Estimated by a model fitted to DFT

## P212121 BeO2H2(001) on P213 RuSi(110)
ML-r2SCAN+rVV10 results
work of separation (WoS): 0.42 J/m2

## cubic NdTe(100)/tetragonal MoO2(001) junction
ML-r2SCAN+rVV10 results
work of separation (WoS): 1.74 J/m2

## cubic Nb(110)/cubic K2SiF6(110) junction
ML-r2SCAN+rVV10 results
remark: this method failed a lab check: work of separation
work of separation (WoS): 0.47 J/m2

## cubic ZnCr2O4(100)/orthorhombic PdSe2(001) junction
ML-r2SCAN+rVV10 results
work of separation (WoS): 0.58 J/m2